Estimates from a network trained on simulations (not first-principles results):

crystal; functional; remark; valence band offset Ev(first layer) − Ev(second layer) [eV]
junction between InAs1−xPx (x = 0.6875) and In0.125Al0.75Ga0.125As0.6875Sb0.3125, strained to GaAs (001); ML-HSE06+SOC; this method failed a lab check; -0.27
junction between In0.3125Al0.6875As0.0625P0.9375 and Al0.9375Ga0.0625As0.5625P0.4375, strained to GaAs (001); ML-HSE06+SOC; this method failed a lab check; -0.11